Within ML-DFT (r2SCAN), amorphous SiO2/HfO2 with a mixed-oxide dipole layer (75% Ra, 25% Nb) (remark: a learned potential made the glass; this method failed a lab check; the HfO2 is largely crystalline) is found to have a change in threshold voltage of -0.99 V.

Within ML-hybrid DFT (HSE06), NdVO4 (I41/a) is found to have a formation energy from the elements of -3.1 eV/atom.